Surrogate-model predictions

Task: estimate the ML-r²SCAN+rVV10 result for AuSn(10-11) covered by ThGe(100).
Answer: interfacial work of separation 1.89 J/m2

Task: estimate the ML-r²SCAN+rVV10 result for Cmcm Fe3Al2Si4(001) on I4/mmm La2BiO2(103).
Answer: interfacial work of separation 1.65 J/m2

Task: estimate the ML-r²SCAN+rVV10 result for LiI(110) covered by Cd(10-10) (remark: this method failed a lab check: work of separation).
Answer: interfacial work of separation 0.28 J/m2

Task: estimate the ML-r²SCAN+rVV10 result for Cu2ZnSnSe4(100) covered by Pd(110) (remark: this method failed a lab check: work of separation).
Answer: interfacial work of separation 2.48 J/m2

Q: What does ML-r²SCAN+rVV10 give for Pd(111)/K-terminated KMgF3(001) (cubic perovskite structure) (remark: this method failed a lab check: a work of adhesion's change between two substrates)?
A: The interfacial work of separation is 0.38 J/m2.

Task: estimate the ML-r²SCAN+rVV10 result for InP(100) covered by BeTe(110).
Answer: interfacial work of separation 1.03 J/m2

Q: What does ML-r²SCAN+rVV10 give for Zr3GeO8(001) covered by Ag2BaSnS4(001)?
A: The interfacial work of separation is 0.67 J/m2.

Q: What does ML-r²SCAN+rVV10 give for P63/mmc Be(0001) on F-43m GaP(110) (remark: this method failed a lab check: work of separation)?
A: The interfacial work of separation is 1.34 J/m2.